- K8 Mn1 Na2 Se10 Ti2 (Pmmn): ML-r2SCAN+SOC valence spin splitting coefficient α 0.0000 eV Å
- O5 Ra2 Sc2 (Pbam): ML-r2SCAN+SOC valence spin splitting coefficient α 0.0000 eV Å
- Ca2 Ga10 P10 Sr3 (P1): ML-r2SCAN+SOC valence spin splitting coefficient α 0.0959 eV Å
- O6 P1 Sr1 Ta1 (P3): ML-r2SCAN+SOC valence spin splitting coefficient α 0.0876 eV Å
- C12H13PO8 (P-1): ML-r2SCAN+SOC valence spin splitting coefficient α 0.0000 eV Å
- Ca6 Ge3 P10 Sr5 (P1): ML-r2SCAN+SOC valence spin splitting coefficient α 0.0951 eV Å
- Na1 Se1 Te1 Y1 (P21): ML-r2SCAN+SOC valence spin splitting coefficient α 0.1123 eV Å
- Ca2 Cd1 F6 (I4/mmm): ML-r2SCAN+SOC valence spin splitting coefficient α 0.0000 eV Å
- Ag2 Hf1 O8 P2 (P-3): ML-r2SCAN+SOC valence spin splitting coefficient α 0.0000 eV Å
- Ba2 Mg1 O12 W3 (R-3m): ML-r2SCAN+SOC valence spin splitting coefficient α 0.0000 eV Å
- H30C18SeIN8O10 (C2): ML-r2SCAN+SOC valence spin splitting coefficient α 0.0926 eV Å
- Cl2 Fr3 H1 (P-3m1): ML-r2SCAN+SOC valence spin splitting coefficient α 0.0000 eV Å
- Br4 Cl3 Nb3 Se1 (P3m1): ML-r2SCAN+SOC valence spin splitting coefficient α 0.0809 eV Å
- La2IrO5 (I4/m): ML-r2SCAN+SOC valence spin splitting coefficient α 0.0000 eV Å
- Mg3Ta2O8 (Cmce): ML-r2SCAN+SOC valence spin splitting coefficient α 0.0000 eV Å
- Fe2UO6 (P42/mnm): ML-r2SCAN+SOC valence spin splitting coefficient α 0.0000 eV Å
- Br3 Cl1 Na2 Pt1 (Amm2): ML-r2SCAN+SOC valence spin splitting coefficient α 0.0933 eV Å
- Ac1 Ag1 Hf1 S4 (Imma): ML-r2SCAN+SOC valence spin splitting coefficient α 0.0000 eV Å
- C16H16N2O2S (P-1): ML-r2SCAN+SOC valence spin splitting coefficient α 0.0000 eV Å
- Ca6 O28 Ta7 Y3 (P21/c): ML-r2SCAN+SOC valence spin splitting coefficient α 0.0000 eV Å
- C14H14BrInO (P-1): ML-r2SCAN+SOC valence spin splitting coefficient α 0.0000 eV Å
- Ca1 Cu2 O2 (I41/amd): ML-r2SCAN+SOC valence spin splitting coefficient α 0.0000 eV Å
- Ca5Cu2O8 (I4/mmm): ML-r2SCAN+SOC valence spin splitting coefficient α 0.0000 eV Å
- C3H9Al (I23): ML-r2SCAN+SOC valence spin splitting coefficient α 0.0040 eV Å